| Formula | Theory | Remark | Density [g/cm3] |
|---|---|---|---|
| amorphous Si8Te54S38 (at.%) | ML-r2SCAN+rVV10 | a learned potential made the glass | 4.35 |